# Approximate values from a learned model for real and hypothetical materials (not first-principles results)

1. amorphous SiO2/HfO2 stack with an oxide layer whose cations are 75% europium and 25% boron: ML-DFT (r2SCAN) (remark: a learned potential made the glass; this method failed a lab check; the HfO2 is largely crystalline) threshold-voltage change (ΔV_TH) -0.380 V
2. amorphous SiO2/HfO2 stack with an oxide layer whose cations are 75% tantalum and 25% calcium: ML-DFT (r2SCAN) (remark: a learned potential made the glass; this method failed a lab check; the HfO2 is largely crystalline) threshold-voltage change (ΔV_TH) -0.316 V
3. amorphous SiO2/HfO2 stack with an oxide layer whose cations are 75% indium and 25% technetium: ML-DFT (r2SCAN) (remark: a learned potential made the glass; this method failed a lab check; the HfO2 is largely crystalline) threshold-voltage change (ΔV_TH) -0.157 V
4. amorphous SiO2/HfO2 stack with an oxide layer whose cations are 50% boron and 50% scandium: ML-DFT (r2SCAN) (remark: a learned potential made the glass; this method failed a lab check; the HfO2 is largely crystalline) threshold-voltage change (ΔV_TH) -0.173 V
5. amorphous SiO2/HfO2 with an oxide layer of 75% Ti and 25% Tb: ML-DFT (r2SCAN) (remark: a learned potential made the glass; this method failed a lab check; the HfO2 is largely crystalline) threshold-voltage change (ΔV_TH) -0.130 V
6. amorphous SiO2/HfO2 with an oxide layer of 50% Po and 50% Ra: ML-DFT (r2SCAN) (remark: a learned potential made the glass; this method failed a lab check; the HfO2 is largely crystalline) threshold-voltage change (ΔV_TH) -1.317 V
7. amorphous SiO2/HfO2 stack with an oxide layer whose cations are 75% gadolinium and 25% dysprosium: ML-DFT (r2SCAN) (remark: a learned potential made the glass; this method failed a lab check; the HfO2 is largely crystalline) threshold-voltage change (ΔV_TH) -0.432 V
8. a-SiO2/a-HfO2 interface with TbO_x interlayer (Tb dose 10.9×10¹⁴ cm⁻²): ML-DFT (r2SCAN) (remark: a learned potential made the glass; this method failed a lab check; the HfO2 is largely crystalline) threshold-voltage change (ΔV_TH) -0.410 V
9. amorphous SiO2/HfO2 stack with an oxide layer whose cations are 50% lutetium and 50% scandium: ML-DFT (r2SCAN) (remark: a learned potential made the glass; this method failed a lab check; the HfO2 is largely crystalline) threshold-voltage change (ΔV_TH) -0.188 V
10. amorphous SiO2/HfO2 stack with an oxide layer whose cations are 50% polonium and 50% yttrium: ML-DFT (r2SCAN) (remark: a learned potential made the glass; this method failed a lab check; the HfO2 is largely crystalline) threshold-voltage change (ΔV_TH) -0.736 V
11. amorphous SiO2/HfO2 stack with an oxide layer whose cations are 75% tungsten and 25% praseodymium: ML-DFT (r2SCAN) (remark: a learned potential made the glass; this method failed a lab check; the HfO2 is largely crystalline) threshold-voltage change (ΔV_TH) -0.310 V
12. amorphous SiO2/HfO2 with an oxide layer of 75% V and 25% Ce: ML-DFT (r2SCAN) (remark: a learned potential made the glass; this method failed a lab check; the HfO2 is largely crystalline) threshold-voltage change (ΔV_TH) -0.356 V
13. amorphous SiO2/HfO2 stack with an oxide layer whose cations are 75% tungsten and 25% titanium: ML-DFT (r2SCAN) (remark: a learned potential made the glass; this method failed a lab check; the HfO2 is largely crystalline) threshold-voltage change (ΔV_TH) -0.191 V
14. amorphous SiO2/HfO2 stack with an oxide layer whose cations are 50% silver and 50% tungsten: ML-DFT (r2SCAN) (remark: a learned potential made the glass; this method failed a lab check; the HfO2 is largely crystalline) threshold-voltage change (ΔV_TH) -0.679 V
15. amorphous SiO2/HfO2 with an oxide layer of 75% Ca and 25% Ra: ML-DFT (r2SCAN) (remark: a learned potential made the glass; this method failed a lab check; the HfO2 is largely crystalline) threshold-voltage change (ΔV_TH) -0.991 V
16. a-SiO2/a-HfO2 interface with PaO_x interlayer (Pa dose 3.6×10¹⁴ cm⁻²): ML-DFT (r2SCAN) (remark: a learned potential made the glass; this method failed a lab check; the HfO2 is largely crystalline) threshold-voltage change (ΔV_TH) -0.213 V
17. amorphous SiO2/HfO2 stack with an oxide layer whose cations are 50% silver and 50% thorium: ML-DFT (r2SCAN) (remark: a learned potential made the glass; this method failed a lab check; the HfO2 is largely crystalline) threshold-voltage change (ΔV_TH) -0.761 V
18. amorphous SiO2/HfO2 stack with an oxide layer whose cations are 75% molybdenum and 25% neodymium: ML-DFT (r2SCAN) (remark: a learned potential made the glass; this method failed a lab check; the HfO2 is largely crystalline) threshold-voltage change (ΔV_TH) -0.337 V
19. amorphous SiO2/HfO2 stack with an oxide layer whose cations are 50% gadolinium and 50% ytterbium: ML-DFT (r2SCAN) (remark: a learned potential made the glass; this method failed a lab check; the HfO2 is largely crystalline) threshold-voltage change (ΔV_TH) -0.374 V
20. amorphous SiO2/HfO2 with an oxide layer of 50% Tc and 50% Ta, at 3.6×10¹⁴ cations/cm²: ML-DFT (r2SCAN) (remark: a learned potential made the glass; this method failed a lab check; the HfO2 is largely crystalline) threshold-voltage change (ΔV_TH) -0.250 V
21. amorphous SiO2/HfO2 stack with a layer of yttrium oxide: ML-DFT (r2SCAN) (remark: a learned potential made the glass; this method failed a lab check; the HfO2 is largely crystalline) threshold-voltage change (ΔV_TH) -0.389 V
22. a-SiO2/a-HfO2 interface with CeO_x interlayer (Ce dose 3.6×10¹⁴ cm⁻²): ML-DFT (r2SCAN) (remark: a learned potential made the glass; this method failed a lab check; the HfO2 is largely crystalline) threshold-voltage change (ΔV_TH) -0.486 V
23. amorphous SiO2/HfO2 with an oxide layer of 75% Na and 25% Sm: ML-DFT (r2SCAN) (remark: a learned potential made the glass; this method failed a lab check; the HfO2 is largely crystalline) threshold-voltage change (ΔV_TH) -1.364 V
24. amorphous SiO2/HfO2 stack with an oxide layer whose cations are 75% gallium and 25% boron: ML-DFT (r2SCAN) (remark: a learned potential made the glass; this method failed a lab check; the HfO2 is largely crystalline) threshold-voltage change (ΔV_TH) 0.097 V
25. amorphous SiO2/HfO2 stack with an oxide layer whose cations are 75% lead and 25% boron: ML-DFT (r2SCAN) (remark: a learned potential made the glass; this method failed a lab check; the HfO2 is largely crystalline) threshold-voltage change (ΔV_TH) -0.856 V
26. amorphous SiO2/HfO2 stack with an oxide layer whose cations are 75% promethium and 25% tin: ML-DFT (r2SCAN) (remark: a learned potential made the glass; this method failed a lab check; the HfO2 is largely crystalline) threshold-voltage change (ΔV_TH) -0.437 V
27. amorphous SiO2/HfO2 stack with an oxide layer whose cations are 75% tantalum and 25% lanthanum: ML-DFT (r2SCAN) (remark: a learned potential made the glass; this method failed a lab check; the HfO2 is largely crystalline) threshold-voltage change (ΔV_TH) -0.264 V
28. amorphous SiO2/HfO2 stack with an oxide layer whose cations are 75% lead and 25% cesium: ML-DFT (r2SCAN) (remark: a learned potential made the glass; this method failed a lab check; the HfO2 is largely crystalline) threshold-voltage change (ΔV_TH) -1.329 V
29. amorphous SiO2/HfO2 with an oxide layer of 75% Ti and 25% Mg: ML-DFT (r2SCAN) (remark: a learned potential made the glass; this method failed a lab check; the HfO2 is largely crystalline) threshold-voltage change (ΔV_TH) -0.132 V
30. amorphous SiO2/HfO2 stack with an oxide layer whose cations are 75% technetium and 25% gallium: ML-DFT (r2SCAN) (remark: a learned potential made the glass; this method failed a lab check; the HfO2 is largely crystalline) threshold-voltage change (ΔV_TH) -0.117 V
31. amorphous SiO2/HfO2 stack with an oxide layer whose cations are 50% calcium and 50% tungsten: ML-DFT (r2SCAN) (remark: a learned potential made the glass; this method failed a lab check; the HfO2 is largely crystalline) threshold-voltage change (ΔV_TH) -0.493 V